Machine-learning estimates for materials that may not exist:

| Crystal | Functional | Free energy of segregation to grain boundaries [eV] |
|---|---|---|
| Ti in Ni at 600 K | ML-r²SCAN | -0.40 |
| Tc in the Pt matrix (T = 550 K) | ML-r²SCAN | 0.01 |
| Mg in the Mo matrix (T = 700 K) | ML-r²SCAN | -0.50 |
| Mo in Ru at 550 K | ML-r²SCAN | -0.16 |
| Se in Ni at 800 K | ML-r²SCAN | -0.88 |
| S in the Al matrix (T = 550 K) | ML-r²SCAN | -1.06 |
| I in Ag at 650 K | ML-r²SCAN | -0.62 |
| Se in the Al matrix (T = 800 K) | ML-r²SCAN | -0.87 |
| Ga in the Ru matrix (T = 750 K) | ML-r²SCAN | -0.53 |
| Sr in the Ni matrix (T = 850 K) | ML-r²SCAN | -2.16 |
| Mn in the Rh matrix (T = 650 K) | ML-r²SCAN | -0.13 |
| Pt in the Al matrix (T = 550 K) | ML-r²SCAN | -0.57 |
| Pd in the Au matrix (T = 700 K) | ML-r²SCAN | -0.06 |
| Re in the Cu matrix (T = 750 K) | ML-r²SCAN | -0.26 |
| Mn in the Cu matrix (T = 700 K) | ML-r²SCAN | -0.23 |
| C in hcp Co at 850 K | ML-r²SCAN | -0.54 |
| Ti in the Cu matrix (T = 500 K) | ML-r²SCAN | -0.45 |
| Li in the Au matrix (T = 900 K) | ML-r²SCAN | -0.07 |
| F in the Cu matrix (T = 700 K) | ML-r²SCAN | -0.92 |
| Hf in the Co matrix (T = 600 K) | ML-r²SCAN | -0.77 |
| Tc in the Ru matrix (T = 700 K) | ML-r²SCAN | -0.09 |
| Zr in Al at 900 K | ML-r²SCAN | -0.42 |
| Ge in Pd at 550 K | ML-r²SCAN | -0.61 |
| Ru in the Rh matrix (T = 500 K) | ML-r²SCAN | -0.10 |